Estimates, from a fitted model

For each compound: ML-estimated bandgap [eV]; ML-estimated volume per atom [Å³]; ML-estimated thermal conductivity κ [W/(m K)]; ML-estimated bulk modulus [GPa]; ML-estimated high-frequency dielectric constant
Pb0.64Sn0.36Se (Fm-3m): 0.07 28.3 1.55 51 27.2
Ag2Hg0.25Ba0.75I4: 2.69 36.8 0.170 14.9 4.60
Te0.71Fe1.02Se0.29: 0.54 20.5 2.85 34.9 12.2
GeSe0.04O1.96: 4.37 12.30 19.7 86 3.27
SrAg2Ge0.13Sn0.87Se4 (P31): 1.32 26.5 0.444 38.3 7.3
HfSe1.8Te0.2: 0.77 25.5 3.01 37.0 9.6
Ag3S0.24O3.76: 1.12 14.03 1.92 68 10.4
Sr2GeSe3.8S0.2 (Ama2): 2.34 28.3 0.81 35.2 5.4